Rough figures, taken from calculations and perturbed at random

Calculations on a nearest-neighbor pair of an O vacancy and Ta at a Zr site in m-ZrO2 with approximate HSE06 yield a binding energy of the pair in charge state -1 of 1 eV. With approximate HSE06, we obtain for the Ca_Hf substitutional defect and one Sr atom in place of a host Hf atom side by side in monoclinic HfO2 a stabilization energy of the pair in Ca_Hf(-2) + Sr_Hf(-2) → Ca_Hf–Sr_Hf(-4) of -0.33 eV. With approximate HSE06, we obtain for a C_O substitution paired with indium at a gallium site in β-Ga2O3 (remark: C_O–In_Ga(+4) may not be converged) a +4/+3 thermodynamic level below the CBM of 2.23 eV. Calculations on Si occupying one C site adjacent to F at an interstitial site in 4H-SiC (P63mc) with approximate HSE06 yield a transition level for +1/-1 relative to the VBM of 1.72 eV. Calculations on substitutional Mg on the Si site and the Cu interstitial side by side in alpha-quartz SiO2 (P3221) with approximate HSE06 (remark: the host may rearrange around Mg_Si–Cu_i(-3); Mg_Si–Cu_i(-3) may not be converged; Mg_Si–Cu_i can rearrange into a lower defect) yield a transition level below conduction band (-1/-3) of 0.36 eV. Calculations on substitutional Hf on the In site and a single In vacancy side by side in cubic In2O3 with approximate HSE06 (remark: Hf_In–v_In(+2) can rearrange into a lower defect; the host may rearrange around Hf_In–v_In(+2); the host may rearrange around Hf_In–v_In(+1)) yield an energy of the +2/+1 transition above the valence band top of 0.59 eV. Calculations on N on O's site in θ-Al2O3 (C2/m) with approximate HSE06 yield a charge transition level (+2/+1) below the conduction band minimum of 6.14 eV. With approximate HSE06, we obtain for S substituting for N next to Sn at a site normally held by Ga in hexagonal GaN a binding energy of the +1 complex of -0.4 eV. Calculations on calcium replacing an aluminum atom beside calcium replacing an aluminum atom in w-AlN with approximate HSE06 yield a binding energy (positive if they attract) (between neutral defects) of -0.02 eV. Calculations on a complex of Al substituting for Sc and a N_O substitution in cubic Sc2O3 (Ia-3) with approximate HSE06 (remark: the host may rearrange around Al_Sc–N_O(+3)) yield a depth of the +4/+3 level below the CBM of 4.44 eV. Calculations on As on Si's site next to As on Si's site in zinc-blende SiGe (F-43m) (an ordered alloy) with approximate HSE06 (remark: As_Si–As_Si(+2) can rearrange into a lower defect; As_Si–As_Si can rearrange into a lower defect) yield a transition level below conduction band (+2/+1) of 0.29 eV. Calculations on interstitially diffusing Si [+4] in LiTaO3 (R3c) (rhombohedral) with approximate HSE06 yield a kinetic barrier to long-range diffusion (in all three dimensions) of 2.71 eV. With approximate HSE06, we obtain for silicon replacing a phosphorus atom in zinc-blende GaP a 0/-1 thermodynamic level (from VBM) of -0.39 eV.